Machine-learning estimates for known or invented materials.

We ran ML-DFT (r2SCAN) on Ti3Ir on 6H-SiC(0001) and found that its interface energy E_int is 0.7 J m⁻². We ran ML-r2SCAN+rVV10 on Ba2Te [#166] and found that its estimated bandgap energy is 0.0 eV. We ran ML-DFT (r2SCAN) on the (10-1) surface plane of PtCuSr3O6 [#15] and found that its γ_surf is 1.0 J m⁻². We ran ML-r2SCAN+rVV10 on amorphous Zr41Hf31Ta28 oxide (remark: a learned potential made the glass) and found that its Young's modulus is 128 GPa. When zinc on top of SiGe(110) is calculated with ML-DFT (r2SCAN), the interface energy E_int is 0.8 J m⁻². We ran ML-DFT (r2SCAN) on amorphous B53Si38La9 oxynitride with 28% N (remark: a learned potential made the glass) and found that its static relative permittivity is 6.2. When Hg dissolved in Co (hcp) at 600 K is calculated with ML-DFT (r2SCAN), the free energy of grain boundary segregation is -0.6 eV. When Sn2NaSbCl8 [#10] is calculated with ML-r2SCAN+rVV10, the conduction-band effective mass is 0.8 m_e. We ran ML-HSE06 + SOC on the Hg0.3125Cd0.6875Se/Zn0.1875Cd0.8125Se0.375Te0.625 interface (substrate: Zn0.125Cd0.875Se(001)) (remark: this method failed a lab check) and found that its CBO (second layer relative to the first layer) is 0.8 eV. When Bi2YO4I [#123] is calculated with ML-hybrid DFT (HSE06), the electronic part of the relative permittivity (ε_el) is 5.7. We ran ML-HSE06 + SOC on ZnS0.3125Se0.6875/Al0.25Ga0.75As0.375P0.625 on ZnS0.3125Se0.6875(001) (remark: this method failed a lab check) and found that its VBO (first layer relative to the second layer) is -0.7 eV. When the GaAs0.1875Sb0.8125/AlAs0.1875Sb0.8125 interface (substrate: GaSb(110)) is calculated with ML-HSE06 + SOC (remark: this method failed a lab check), the VBO (first layer relative to the second layer) is 0.5 eV. When Al2RaO4 [#227] is calculated with ML-r2SCAN+rVV10, the conduction-band effective mass is 0.4 m_e. We ran ML-r2SCAN+U and HSE06 on Mn3Ni2O8 [#12] and found that its static dielectric constant ε_0 is 12. When PbRh4Zr3Rb6O16 [#154] is calculated with ML-G0W0 with spin-orbit coupling, the estimated bandgap energy is 3.1 eV. We ran ML-DFT (r2SCAN) on paired Th-on-Ti and Ti-on-Th antisites in TiTh7O16 [#187] (charge: 0) and found that its energy required to interchange two atoms on nearby lattice sites is 1.3 eV.